Surrogate-model predictions

* diamond cubic Si [Fd-3m], interstitial Cr next to interstitial Mn: ML-predicted hybrid DFT (HSE06) complex binding energy (Fermi level at the conduction band minimum, energy released on pairing) 0.93 eV
* 2H-WS2 [P6_3/mmc, #194], defect pair of substitutional selenium on the sulfur site and a sulfur vacancy: surrogate hybrid DFT (HSE06) complex binding energy (neutral defects, energy released on pairing) 0.02 eV
* α-quartz SiO2, defect pair of an oxygen vacancy and the sodium interstitial: estimated hybrid DFT (HSE06) complex binding energy (V_{O}^{×} + Na_{i}^{•} → (V_{O}–Na_{i})^{•}, energy released on pairing) -0.02 eV
* zircon (ZrSiO4), defect pair of substitutional sodium on the silicon site and substitutional phosphorus on the silicon site: surrogate hybrid DFT (HSE06) complex binding energy (Na_{Si}′′′ + P_{Si}^{•} → (Na_{Si}–P_{Si})′′, energy released on pairing) 1.1 eV